Estimated by a model fitted to DFT

- hexagonal La2O3, substitutional N impurity at the O site adjacent to a substitutional C impurity at the La site: estimated HSE06 (remark: shallow levels aren't counted) transition level ε(-4/-6) measured from the VBM 4.7 eV
- sapphire (Al2O3), Cu interstitial defect adjacent to a substitutional In impurity at the Al site: ML-HSE06 (remark: shallow levels aren't counted) transition level ε(+1/-1) measured from the VBM 6.68 eV
- monoclinic HfO2 (space group P21/c), Ni interstitial defect adjacent to a substitutional Ti impurity at the Hf site: estimated HSE06 (remark: shallow levels aren't counted) transition level ε(+2/+1) measured from the VBM 2.28 eV
- beta-SiC, substitutional Cl impurity at the C site adjacent to a substitutional Cl impurity at the C site: surrogate HSE06 (remark: shallow levels aren't counted) transition level ε(+3/+2) measured from the VBM 1.26 eV
- β-Si3N4 (space group P63/m), C interstitial defect adjacent to a substitutional Mg impurity at the Si site: surrogate HSE06 (remark: shallow levels aren't counted) transition level ε(0/-1) measured from the VBM 2.26 eV
- c-In2O3, Cu interstitial defect adjacent to a substitutional Y impurity at the In site: surrogate HSE06 (remark: shallow levels aren't counted) transition level ε(+2/+1) measured from the VBM 1.46 eV
- cuprite (Cu2O), substitutional Ta impurity at the Cu site adjacent to a substitutional Nb impurity at the Cu site: ML-estimated HSE06 (remark: shallow levels aren't counted) transition level ε(+3/+2) measured from the VBM 0.39 eV
- zinc-blende InP (space group F-43m), Ca on In's site next to P on In's site: ML-predicted HSE06 (remark: shallow levels aren't counted) transition level ε(0/-1) measured from the VBM 1.33 eV
- baddeleyite (ZrO2), substitutional Ta impurity at the Zr site adjacent to a substitutional In impurity at the Zr site: surrogate HSE06 (remark: shallow levels aren't counted) transition level ε(0/-1) measured from the VBM 4.79 eV
- hexagonal BN, substitutional P impurity at the B site adjacent to a substitutional As impurity at the N site: ML-estimated HSE06 (remark: shallow levels aren't counted) transition level ε(0/-1) measured from the VBM 4.72 eV
- anatase (TiO2), substitutional Sc impurity at the Ti site adjacent to a substitutional B impurity at the Ti site: estimated HSE06 (remark: shallow levels aren't counted) transition level ε(0/-2) measured from the VBM 1.29 eV
- diamond cubic Si (space group Fd-3m), Cr on Si's site next to N on Si's site: ML-predicted HSE06 (remark: shallow levels aren't counted) transition level ε(0/-1) measured from the VBM 1.02 eV
- cubic BAs (space group F-43m), Ga on As's site next to a vacancy of B: ML-predicted HSE06 (remark: shallow levels aren't counted) transition level ε(-1/-2) measured from the VBM 1.28 eV
- rhombohedral AlLaO3 (space group R-3c), substitutional S impurity at the O site adjacent to a substitutional Ba impurity at the La site: ML-HSE06 (remark: shallow levels aren't counted) transition level ε(+1/-1) measured from the VBM 1.74 eV
- wurtzite GaN (space group P63mc), Na interstitial defect adjacent to a Cl interstitial defect: surrogate HSE06 (remark: shallow levels aren't counted) transition level ε(+2/+1) measured from the VBM 1.96 eV
- ZnGaInO4 (space group P2/m), N interstitial defect adjacent to a substitutional B impurity at the In site, long-range-ordered alloy: ML-HSE06 (remark: shallow levels aren't counted) transition level ε(+3/+2) measured from the VBM 0.53 eV